compound & functional & remark & result \\
\hline
amorphous Eu0.7Ga0.3O1.5 on GaN & ML-r2SCAN with hybrid band edges & a learned potential made the glass; this method failed a lab check & conduction band offset (Eu$_{0.7}$Ga$_{0.3}$O$_{1.5}$ relative to GaN) 1.32 eV \\
MoS$_2$ monolayer/a-Zr$_{0.8}$Tm$_{0.2}$O$_{1.9}$ interface & ML-r2SCAN with hybrid band edges & a learned potential made the glass; this method failed a lab check; 4f levels left out & conduction band offset (Zr$_{0.8}$Tm$_{0.2}$O$_{1.9}$ relative to MoS$_2$) 2.20 eV \\
GaN/a-Tm$_{0.8}$La$_{0.2}$O$_{1.5}$ interface & ML-r2SCAN with hybrid band edges & a learned potential made the glass; this method failed a lab check; 4f levels left out & conduction band offset (Tm$_{0.8}$La$_{0.2}$O$_{1.5}$ relative to GaN) 1.51 eV \\
Si/a-Ce$_{0.6}$Hf$_{0.4}$O$_2$ interface & ML-r2SCAN with hybrid band edges & a learned potential made the glass; this method failed a lab check & conduction band offset (Ce$_{0.6}$Hf$_{0.4}$O$_2$ relative to Si) 0.67 eV \\
In$_2$AsP/a-Si$_{0.7}$Ge$_{0.3}$O$_2$ interface & ML-r2SCAN with hybrid band edges & a learned potential made the glass; this method failed a lab check & conduction band offset (Si$_{0.7}$Ge$_{0.3}$O$_2$ relative to In$_2$AsP) 3.72 eV \\
SiGe$_3$/a-YBO$_3$ interface & ML-r2SCAN with hybrid band edges & a learned potential made the glass; this method failed a lab check & conduction band offset (YBO$_3$ relative to SiGe$_3$) 3.04 eV \\
4H-SiC/a-LuN interface & ML-r2SCAN with hybrid band edges & a learned potential made the glass; this method failed a lab check & conduction band offset (LuN relative to 4H-SiC) -0.74 eV \\
GaN/a-Nd$_{0.8}$Ti$_{0.2}$O$_{1.6}$ interface & ML-r2SCAN with hybrid band edges & a learned potential made the glass; this method failed a lab check; 4f levels left out & conduction band offset (Nd$_{0.8}$Ti$_{0.2}$O$_{1.6}$ relative to GaN) 1.57 eV \\
amorphous Er0.7Pr0.3O1.29N0.14 on GaN & ML-r2SCAN with hybrid band edges & a learned potential made the glass; this method failed a lab check; 4f levels left out & conduction band offset (Er$_{0.7}$Pr$_{0.3}$O$_{1.29}$N$_{0.14}$ relative to GaN) 1.28 eV \\
4H-SiC/a-Mg$_{0.9}$P$_{0.1}$N$_{1.03}$ interface & ML-r2SCAN with hybrid band edges & a learned potential made the glass; this method failed a lab check & conduction band offset (Mg$_{0.9}$P$_{0.1}$N$_{1.03}$ relative to 4H-SiC) -0.37 eV \\
3C-SiC/a-Hf$_{0.5}$Ge$_{0.5}$O$_{1.71}$N$_{0.19}$ interface & ML-r2SCAN with hybrid band edges & a learned potential made the glass; this method failed a lab check & conduction band offset (Hf$_{0.5}$Ge$_{0.5}$O$_{1.71}$N$_{0.19}$ relative to 3C-SiC) 1.52 eV \\
Si/a-Be$_{0.5}$Zr$_{0.5}$O$_{1.09}$N$_{0.27}$ interface & ML-r2SCAN with hybrid band edges & a learned potential made the glass; this method failed a lab check & conduction band offset (Be$_{0.5}$Zr$_{0.5}$O$_{1.09}$N$_{0.27}$ relative to Si) 1.12 eV \\
amorphous Hf0.8Mg0.2O1.8 on InGaAs2 & ML-r2SCAN with hybrid band edges & a learned potential made the glass; this method failed a lab check & conduction band offset (Hf$_{0.8}$Mg$_{0.2}$O$_{1.8}$ relative to InGaAs$_2$) 2.94 eV \\
GaN/a-Ti$_{0.8}$Sr$_{0.2}$O$_{1.8}$ interface & ML-r2SCAN with hybrid band edges & a learned potential made the glass; this method failed a lab check & conduction band offset (Ti$_{0.8}$Sr$_{0.2}$O$_{1.8}$ relative to GaN) 0.96 eV \\
MoS$_2$ monolayer/a-Ti$_{0.7}$Nb$_{0.3}$O$_{2.15}$ interface & ML-r2SCAN with hybrid band edges & a learned potential made the glass; this method failed a lab check & conduction band offset (Ti$_{0.7}$Nb$_{0.3}$O$_{2.15}$ relative to MoS$_2$) 0.43 eV \\
AlGaAs$_2$/a-Sn$_{0.9}$Al$_{0.1}$O$_{1.95}$ interface & ML-r2SCAN with hybrid band edges & a learned potential made the glass; this method failed a lab check & conduction band offset (Sn$_{0.9}$Al$_{0.1}$O$_{1.95}$ relative to AlGaAs$_2$) -1.63 eV \\
GaN/a-Hf$_{0.9}$Ta$_{0.1}$O$_{1.49}$N$_{0.37}$ interface & ML-r2SCAN with hybrid band edges & a learned potential made the glass; this method failed a lab check & conduction band offset (Hf$_{0.9}$Ta$_{0.1}$O$_{1.49}$N$_{0.37}$ relative to GaN) 1.24 eV \\
WSe$_2$ monolayer/a-Ga$_{0.9}$Ta$_{0.1}$O$_{1.6}$ interface & ML-r2SCAN with hybrid band edges & a learned potential made the glass; this method failed a lab check & conduction band offset (Ga$_{0.9}$Ta$_{0.1}$O$_{1.6}$ relative to WSe$_2$) -0.38 eV \\
InSb/a-BaO interface & ML-r2SCAN with hybrid band edges & a learned potential made the glass; this method failed a lab check & conduction band offset (BaO relative to InSb) 2.18 eV \\
WS$_2$ monolayer/a-La$_{0.7}$Be$_{0.3}$O$_{1.35}$ interface & ML-r2SCAN with hybrid band edges & a learned potential made the glass; this method failed a lab check & conduction band offset (La$_{0.7}$Be$_{0.3}$O$_{1.35}$ relative to WS$_2$) 3.50 eV \\
InGaP$_2$/a-ZrSrO$_3$ interface & ML-r2SCAN with hybrid band edges & a learned potential made the glass; this method failed a lab check & conduction band offset (ZrSrO$_3$ relative to InGaP$_2$) 1.73 eV \\
AlGaAs$_2$/a-TiO$_2$ interface & ML-r2SCAN with hybrid band edges & a learned potential made the glass; this method failed a lab check & conduction band offset (TiO$_2$ relative to AlGaAs$_2$) -0.16 eV \\
WS$_2$ monolayer/a-Si$_{0.7}$Ge$_{0.3}$O$_2$ interface & ML-r2SCAN with hybrid band edges & a learned potential made the glass; this method failed a lab check & conduction band offset (Si$_{0.7}$Ge$_{0.3}$O$_2$ relative to WS$_2$) 1.94 eV \\
InSb/a-Nb$_{0.7}$Zn$_{0.3}$Au$_{1.5}$ interface & ML-r2SCAN with hybrid band edges & a learned potential made the glass; this method failed a lab check & conduction band offset (Nb$_{0.7}$Zn$_{0.3}$Au$_{1.5}$ relative to InSb) 2.05 eV \\
WSe$_2$ monolayer/a-Sm$_{0.8}$Si$_{0.2}$O$_{1.37}$N$_{0.15}$ interface & ML-r2SCAN with hybrid band edges & a learned potential made the glass; this method failed a lab check; 4f levels left out & conduction band offset (Sm$_{0.8}$Si$_{0.2}$O$_{1.37}$N$_{0.15}$ relative to WSe$_2$) 2.59 eV \\
4H-SiC/a-Ti$_{0.8}$P$_{0.2}$O$_{2.1}$ interface & ML-r2SCAN with hybrid band edges & a learned potential made the glass; this method failed a lab check & conduction band offset (Ti$_{0.8}$P$_{0.2}$O$_{2.1}$ relative to 4H-SiC) 0.11 eV \\
GaAs/a-Sc$_2$Si$_2$O$_7$ interface & ML-r2SCAN with hybrid band edges & a learned potential made the glass; this method failed a lab check & conduction band offset (Sc$_2$Si$_2$O$_7$ relative to GaAs) 2.82 eV \\
amorphous B0.7Si0.3O1N0.43 on AlGaAs2 & ML-r2SCAN with hybrid band edges & a learned potential made the glass; this method failed a lab check & conduction band offset (B$_{0.7}$Si$_{0.3}$O$_1$N$_{0.43}$ relative to AlGaAs$_2$) 3.01 eV \\
amorphous Ta0.8Ho0.2O2.3 on Ga2AsP & ML-r2SCAN with hybrid band edges & a learned potential made the glass; this method failed a lab check; 4f levels left out & conduction band offset (Ta$_{0.8}$Ho$_{0.2}$O$_{2.3}$ relative to Ga$_2$AsP) 0.95 eV \\
SiGe$_3$/a-Ta$_2$Zr$_2$O$_9$ interface & ML-r2SCAN with hybrid band edges & a learned potential made the glass; this method failed a lab check & conduction band offset (Ta$_2$Zr$_2$O$_9$ relative to SiGe$_3$) 1.51 eV \\
GaAs/a-Al$_{0.9}$Ga$_{0.1}$O$_{1.5}$ interface & ML-r2SCAN with hybrid band edges & a learned potential made the glass; this method failed a lab check & conduction band offset (Al$_{0.9}$Ga$_{0.1}$O$_{1.5}$ relative to GaAs) 1.81 eV \\
amorphous Y0.7Pr0.3O1.5 on InGaSb2 & ML-r2SCAN with hybrid band edges & a learned potential made the glass; this method failed a lab check; 4f levels left out & conduction band offset (Y$_{0.7}$Pr$_{0.3}$O$_{1.5}$ relative to InGaSb$_2$) 2.70 eV \\